1. glassy Sn4As20Se76 (at.%): ML-r2SCAN with HSE06's shift (remark: a learned potential made the glass; this method failed a lab check) predicted optical band gap Eg from the Tauc plot 1.46 eV
2. amorphous Pb67Hf33 oxynitride with 8% N: ML-r2SCAN with HSE06's shift (remark: a learned potential made the glass; this method failed a lab check) predicted optical band gap Eg from the Tauc plot 2.87 eV
3. glassy (La2O3)0.68(Ta2O5)0.32: ML-r2SCAN with HSE06's shift (remark: a learned potential made the glass; this method failed a lab check) predicted optical band gap Eg from the Tauc plot 5.13 eV
4. amorphous B76Sr17Ta7 oxide: ML-r2SCAN with HSE06's shift (remark: a learned potential made the glass; this method failed a lab check) predicted optical band gap Eg from the Tauc plot 5.77 eV
5. glassy (B2O3)0.29(SiO2)0.387(ZnO)0.219(CaO)0.103: ML-r2SCAN with HSE06's shift (remark: a learned potential made the glass; this method failed a lab check) predicted optical band gap Eg from the Tauc plot 5.74 eV
6. glassy Nb49Sb28S23 (at.%): ML-r2SCAN with HSE06's shift (remark: a learned potential made the glass; this method failed a lab check) predicted optical band gap Eg from the Tauc plot 2.01 eV
7. glassy (Al2O3)0.47(La2O3)0.32(Ta2O5)0.21: ML-r2SCAN with HSE06's shift (remark: a learned potential made the glass; this method failed a lab check) predicted optical band gap Eg from the Tauc plot 5.33 eV
8. glassy (Al2O3)0.493(SiO2)0.373(HfO2)0.134: ML-r2SCAN with HSE06's shift (remark: a learned potential made the glass; this method failed a lab check) predicted optical band gap Eg from the Tauc plot 6.11 eV